Estimated by a model fitted to DFT

{"compound": "monoclinic HfO2", "system": "defect pair of a hafnium vacancy and a native oxygen interstitial", "method": "estimated HSE", "remark": "shallow levels aren't counted", "charge-state transition level (1+/0) referenced to the VBM [eV]": 1.06}